Estimates for ideal, clean interfaces

Pnma BaCu2S2(001) on R-3m RbLuSe2(10-14) by ML-predicted r2SCAN+rVV10 → work of separation 1.31 J/m²
I4/mcm CuAl2(110) on P63/mmc Ta2GaC(0001) by ML-predicted r2SCAN+rVV10 → work of separation 4.04 J/m²
F4̄3m GaSb(111)B/R3̄m SnSb₂Te₄(0001) interface by ML-predicted r2SCAN+rVV10 → work of separation 0.44 J/m²
I4/mcm Fe₂B(001)/Pnnm CaBr₂(010) interface by ML-predicted r2SCAN+rVV10 (remark: this method failed a lab check: work of separation) → work of separation 0.67 J/m²
Pmn2₁ Cu₂CdSiSe₄(010)/Pmn2₁ Cu₂HgSiSe₄(010) interface by ML-predicted r2SCAN+rVV10 → work of separation 0.51 J/m²
Pnma Cr₃C₂(001)/I4̄2d MgGeP₂(110) interface by ML-predicted r2SCAN+rVV10 (remark: this method failed a lab check: work of separation) → work of separation 2.93 J/m²
P4̄2m AgIn₅Se₈(001)/I4̄2d CdGeAs₂(100) interface by ML-predicted r2SCAN+rVV10 → work of separation 0.5 J/m²
Immm Rb₂PtS₂(001)/P4₂/nmc ZrO₂(100) interface by ML-predicted r2SCAN+rVV10 → work of separation 0.39 J/m²